A machine-learned model estimated all of the following values to approximate the stated functional; they are not calculations or measurements. Some random noise has been added.

Result for a complex of hafnium-site yttrium and a zinc interstitial in zircon-type hafnium(IV) silicate, estimated DFT-HSE06 level, E_b (neutral defects, > 0 is attractive): 6.04 eV.
What does estimated DFT-HSE06 give for the binding energy for neutral pair from neutral constituents (positive means attraction) of Sb on C's site next to interstitial H in 3C-SiC (F-43m)? 0.28 eV.
Modelling a defect pair of an Au substitutional on Si and interstitial vanadium in zinc-blende SiGe (F4̄3m, No. 216, an ordered alloy) with estimated DFT-HSE06, one finds that the binding energy (positive if they attract) (between neutral defects) is 2.3 eV.
Entry for RuO$_2$(100) coated with CuPd(110), with 13.4 atoms of H per square nanometre at the boundary (remark: not checked against measurements): estimated DFT-r2SCAN relaxed work of separation (cost per unit area of detaching the film, with the impurity on the more favourable face) = 1.2 J m⁻².
In this work, the interface segregation energy for the Ru$_2$Si/Ge(111) heterointerface hosting a substitutional Al atom (remark: an idealized interface) at the estimated DFT-r2SCAN level is -1.29 eV.
The table lists the estimated DFT-HSE06 E_b for neutral pair from neutral constituents (energy cost of separating the pair) for the (Fe_i–H_O) defect complex in hexagonal lanthanum oxide as 3.29 eV.
